Approximate values from a learned model for known or invented materials.

When a neutral Va_O center in ScSbV2O8 [C2/m] (O-rich) is calculated with ML-HSE06, the formation energy E_f is 4.25 eV.